Estimated by a model fitted to DFT

surrogate DFT-HSE06 gives the Sc_Ga–Se_As complex in GaAs an Eb (EF at midgap, > 0 is attractive) of 0.18 eV.

surrogate DFT-HSE06 predicts that W migration by the interstitial mechanism in YF3 (space group Pnma) (orthorhombic, charge +6) has a migration barrier of 2.63 eV.

ML-predicted DFT-r2SCAN predicts that S diffusing interstitially in θ-Al2O3 (space group C2/m) (charge state +2) has a migration barrier of 0.73 eV.

estimated DFT-HSE06 predicts that S on O's site next to interstitial Ni in monoclinic HfO2 (space group P21/c) (remark: shallow levels aren't counted) has a trap level Et − Ev (0/+) of 3.19 eV.

ML-DFT-HSE06 predicts that the Mo_B–S_N complex in h-BN (space group P63/mmc) (remark: shallow levels aren't counted) has a trap level Et − Ev (2+/3+) of 0.5 eV.

estimated DFT-r2SCAN gives Be diffusing interstitially in garnet Al5Y3O12 (space group Ia-3d) (charge state +2) a migration barrier of 1 eV.

ML-DFT-HSE06 predicts that the Si_N–Va_Al complex in AlN has an Eb (Si_N[4+] + Va_Al[+] ⇌ (Si_N-Va_Al)[5+], > 0 is attractive) of 7.74 eV.

surrogate DFT-r2SCAN gives Ag migration by the interstitial mechanism in In2O3 (space group Ia-3) (bixbyite, charge +2) a migration barrier of 0.85 eV.

surrogate DFT-r2SCAN gives Be diffusing interstitially in fluorite-type CaF2 (space group Fm-3m) (charge state +2) a migration barrier of 0.93 eV.

ML-estimated DFT-HSE06 gives the As_N–B_Si complex in β-Si3N4 (space group P63/m) an Eb (As_N[0] + B_Si[−] ⇌ (As_N-B_Si)[−], > 0 is attractive) of 0.8 eV.

ML-DFT-r2SCAN gives Mn migration by the interstitial mechanism in ZnSe (space group F-43m) (zinc-blende, charge 0) a migration barrier of 0.42 eV.

ML-DFT-HSE06 gives a defect pair of interstitial Mn and interstitial vanadium in Si (remark: shallow levels aren't counted) a trap level Et − Ev (0/+) of 0.79 eV.